ML-DFT (r2SCAN) gives the interface between RhO2 and BP(110) an interfacial energy of -3.34 J/m2.

ML-DFT (r2SCAN) gives the interface between ZrIr3 and Cd2SeTe(110) an interfacial energy of 0.95 J/m2.

ML-DFT (r2SCAN) gives the interface between MoRh3 and ZnTe(110) an interfacial energy of 1.11 J/m2.

ML-DFT (r2SCAN) gives RuGa on ZnSe(001) an interfacial energy of 0.86 J/m2.

ML-DFT (r2SCAN) predicts that the interface between Zr3Cu4Si2 and CdSe(10-10) has an interfacial energy of -0.05 J/m2.

ML-DFT (r2SCAN) predicts that the interface between Mo3Ge and GaAs(110) has an interfacial energy of 1.47 J/m2.

ML-DFT (r2SCAN) gives the interface between V2AlC and diamond(111) an interfacial energy of 2.08 J/m2.

ML-DFT (r2SCAN) predicts that the interface between LaOs2 and BAs(110) has an interfacial energy of -0.68 J/m2.

ML-DFT (r2SCAN) gives Ti5Ge3 on AlGaN2(000-1) an interfacial energy of 0.49 J/m2.

ML-DFT (r2SCAN) predicts that the interface between NbGa3 and c-BN(001) has an interfacial energy of 4.27 J/m2.

ML-DFT (r2SCAN) predicts that the interface between ZrZn and SiGe(110) has an interfacial energy of -0.06 J/m2.

ML-DFT (r2SCAN) gives Ti2N on diamond(001) an interfacial energy of 3.63 J/m2.

ML-DFT (r2SCAN) gives the interface between NiGe and In2AsP(001) an interfacial energy of 0.99 J/m2.

ML-DFT (r2SCAN) gives the interface between LaSn3 and GaN(0001) an interfacial energy of 0.84 J/m2.

ML-DFT (r2SCAN) predicts that the interface between MoP and CdS(0001) has an interfacial energy of 1.09 J/m2.

ML-DFT (r2SCAN) predicts that Zr2Pd on 4H-SiC(0001) has an interfacial energy of 1.03 J/m2.

ML-DFT (r2SCAN) predicts that the interface between TiOs and ZnO(0001) has an interfacial energy of -0.46 J/m2.

ML-DFT (r2SCAN) predicts that the interface between MgAg and F-terminated diamond(100) has an interfacial energy of -3.27 J/m2.

ML-DFT (r2SCAN) gives the interface between YPt2 and GaN(000-1) an interfacial energy of 1.05 J/m2.

ML-DFT (r2SCAN) predicts that Nb3Pb on AlGaSb2(001) has an interfacial energy of 0.56 J/m2.

ML-DFT (r2SCAN) gives the interface between Hf and SiGe(100) an interfacial energy of -0.95 J/m2.

ML-DFT (r2SCAN) gives the interface between TiGe2 and ZnS(110) an interfacial energy of 0.66 J/m2.

ML-DFT (r2SCAN) gives the interface between Ti3SiC2 and InAlAs2(110) an interfacial energy of -0.55 J/m2.

ML-DFT (r2SCAN) predicts that RhGe on BP(001) has an interfacial energy of 1.08 J/m2.

ML-DFT (r2SCAN) gives Hf2Ga on GaAs(001) an interfacial energy of 0.22 J/m2.

ML-DFT (r2SCAN) predicts that VAu2 on CdTe(001) has an interfacial energy of 0.68 J/m2.

ML-DFT (r2SCAN) predicts that the interface between Mo3Ga and 6H-SiC(000-1) has an interfacial energy of 2.17 J/m2.

ML-DFT (r2SCAN) predicts that ZrNi on AlGaN2(000-1) has an interfacial energy of -0.38 J/m2.

ML-DFT (r2SCAN) predicts that the interface between RhSn and H-terminated diamond(110) has an interfacial energy of 0.15 J/m2.

ML-DFT (r2SCAN) predicts that the interface between CoSi and CdZnTe2(001) has an interfacial energy of 1.83 J/m2.

ML-DFT (r2SCAN) gives the interface between PtNi2Si and ZnSe(001) an interfacial energy of 1.35 J/m2.

ML-DFT (r2SCAN) gives the interface between VB2 and Si(100), with Ca segregated at the interface an interfacial energy of 1.39 J/m2.